Estimates for ideal, clean interfaces

Formula & Functional & Remark & Work of separation W$_{sep}$ [J/m2] \\
\hline
P63/mcm Nb5N6(10-10) on Pbca HfO2(001) & ML-predicted r²SCAN+rVV10 & this method failed a lab check: work of separation & 3.61 \\
cubic GeTe(110)/orthorhombic SrN$_6$(011) & ML-predicted r²SCAN+rVV10 & - & 0.38 \\
cubic ScPt(110)/face-centered cubic Pt(110) & ML-predicted r²SCAN+rVV10 & - & 4.33 \\
tetragonal Cs$_2$HgO$_2$(101)/B3 AlSb(111)B & ML-predicted r²SCAN+rVV10 & - & 1.24 \\
P6/mmm NbAu2(10-10) on P-3m1 Sc2C(10-10) & ML-predicted r²SCAN+rVV10 & - & 3.31 \\
hexagonal NbAu$_2$(11-20)/face-centered cubic Pb(100) & ML-predicted r²SCAN+rVV10 & - & 1.85 \\
MgCu2-type YPt$_2$(110)/hexagonal ZrB$_2$(0001) & ML-predicted r²SCAN+rVV10 & - & 4.32 \\
Fm-3m NiSi2(110) on F-43m BP(110) & ML-predicted r²SCAN+rVV10 & this method failed a lab check: work of separation & 2.39 \\
P4/nmm ZrS(001) on P63/mmc VP(10-10) & ML-predicted r²SCAN+rVV10 & - & 0.69 \\
3C-Ag(110)/tetragonal CuGaS$_2$(101) & ML-predicted r²SCAN+rVV10 & this method failed a lab check: work of separation & 1.13 \\
R-3m SrCN2(11-20) on I4/mmm Ba2HfS4(110) & ML-predicted r²SCAN+rVV10 & - & 0.59 \\
P-3m1 Pr2O2Se(01-11) on P-3m1 SrZn2P2(10-11) & ML-predicted r²SCAN+rVV10 & - & 1.09 \\